Estimated by a model fitted to DFT

[estimated r2SCAN+rVV10] Au (111)/TiS₃ (001) (remark: this method failed a lab check: work of separation): work of separation = 0.61 J/m²
[estimated r2SCAN+rVV10] RbO (013)/BaTiF₆ (11-20): work of separation = 0.29 J/m²
[estimated r2SCAN+rVV10] RuAl (110)/hexagonal CdSe (0001)A (remark: this method failed a lab check: work of separation): work of separation = 1.48 J/m²
[estimated r2SCAN+rVV10] NbRh₃ (110)/PrAlO₃ (11-20) (remark: this method failed a lab check: work of separation): work of separation = 2.42 J/m²
[estimated r2SCAN+rVV10] ZrRh₃ (110)/Nb₄O₅ (100): work of separation = 4.26 J/m²
[estimated r2SCAN+rVV10] V₃Si (110)/LaPd₃ (110): work of separation = 4.26 J/m²
[estimated r2SCAN+rVV10] P42/nmc Nb4O5(201) on Fm-3m Co2MnGe(111): work of separation = 2.96 J/m²
[estimated r2SCAN+rVV10] Pm-3m TiIr3(100) on I-42m Cu2CdSnS4(001) (remark: this method failed a lab check: work of separation): work of separation = 2.78 J/m²
[estimated r2SCAN+rVV10] Cu₃Au (111) on top of TiSi-terminated Mn5Si3-structured Ti₅Si₃ (10−11) (remark: this method has passed no lab check, and failed one on pairs that react): work of separation = 3.15 J/m²
[estimated r2SCAN+rVV10] Ac (110)/TaIrTe₄ (001): work of separation = 1.23 J/m²
[estimated r2SCAN+rVV10] Mg (0001)/Pt₃Ge (101): work of separation = 3.06 J/m²
[estimated r2SCAN+rVV10] Cmcm CaTi2O4(010) on R-3m KLaTe2(10-14) (remark: this method failed a lab check: work of separation): work of separation = 1.17 J/m²